Task: estimate the ML-r2SCAN and r2SCAN+rVV10 result for MgCl2 (Pnnm, no. 58).
Answer: static εr 6.17

Task: estimate the ML-r2SCAN+rVV10 result for Th4Mg3CdP8 (P-1, no. 2).
Answer: static εr 32.0

Task: estimate the ML-r²SCAN result for ZnPd3O6 (Cmmm).
Answer: static εr 19.4

Q: What does ML-r2SCAN+U, with HSE06's ε∞ give for AlSnPO6 (P312, no. 149)?
A: The static εr is 11.5.